Rough figures, taken from calculations and perturbed at random

- monoclinic HfO2 (space group P21/c), vacancy left by a missing O atom as a nearest neighbour of C substituting for O: approximate HSE06 neutral binding energy 3.68 eV
- A-La2O3, empty O lattice site and the V_O defect side by side: approximate HSE06 (remark: a level of v_O(-1) may be missing) charge-conserving binding energy for v_O(-2) + v_O(-1) → v_O–v_O(-3) -0.13 eV
- bixbyite In2O3 (space group Ia-3), N-on-O substitution next to a single Zn atom replacing In: approximate HSE06 thermodynamic +1/-1 level above the valence band 2.79 eV
- HfZrO4 (space group Pc), Ga on Hf's site next to Ti on Hf's site, an ordered alloy: approximate HSE06 (remark: the host may rearrange around Ga_Hf–Ti_Hf(+1)) ε(+1/0) − E_V 0.31 eV